Neural-network predictions for materials that may not exist (not first-principles results)

Q: What does ML-DFT (r2SCAN) give for rhombohedral HfSc3Co8 (R3m, rhombohedral)?
A: The permittivity at 633 nm (ε1) is -5.6.

Q: What does ML-DFT (r2SCAN) give for orthorhombic Sc2Ni3Zn4 (Fmmm, orthorhombic)?
A: The permittivity at 633 nm (ε1) is -6.5.

Task: estimate the ML-DFT (r2SCAN) result for LaRh2Te2 (P4/nmm).
Answer: permittivity at 633 nm (ε1) 3.8

Q: What does ML-DFT (r2SCAN) give for hexagonal Sc2PdAs2 (P63mc, hexagonal)?
A: The permittivity at 633 nm (ε1) is 11.4.